Crystal  Space group  Functional  Hole DOS effective mass [m_e]
Fr3NpO2Cl4  C2/c  ML-r2SCAN+rVV10  20
C15H15IN2O4  Cc  ML-r2SCAN+rVV10  10
SrPdO3  P63mc  ML-r2SCAN  6
ZnNiSiO4  Pnma  ML-r2SCAN+U  6
C7H5CaNTe5  P21/c  ML-r2SCAN+rVV10  2.2
Pb2H5N3NaO4PS  P-1  ML-r2SCAN+rVV10  5
MnNiNb2O8  Cmmm  ML-r2SCAN+U  2.4
NaSrIH2  P21/m  ML-r2SCAN+rVV10  2.0
Mn2V3O8  C2/m  ML-r2SCAN  8
ordered Mg0.8Hg0.2S  R-3m  ML-r2SCAN+rVV10  2.9
Yb3GdTe2O12  P2/c  ML-r2SCAN  8
Rb2Pb2S3  I213  ML-r2SCAN  0.9
Rh2TiSi  Fm-3m  ML-r2SCAN  3.9
C18H16N14O2Zn  P-1  ML-r2SCAN+rVV10  10
PaBr4F  Fmm2  ML-r2SCAN+rVV10  5
Ga10H18CaCl2F2Br2O4  P21  ML-r2SCAN+rVV10  5
Na3H2F  Cmc21  ML-r2SCAN  6
Na2RuH2F8  C2/m  ML-r2SCAN  20
BeGaF5  P63mc  ML-r2SCAN  17
Be3AsP  C2/c  ML-r2SCAN+rVV10  1.0
TlPb2V3O10  P4/mmm  ML-r2SCAN  3.3
LiSi7H21C15SeO14  P-1  ML-r2SCAN+rVV10  10
Ba10SrIn2P6  R3c  ML-r2SCAN+rVV10  5
Cs4TeHAuS2  R-3c  ML-r2SCAN+rVV10  5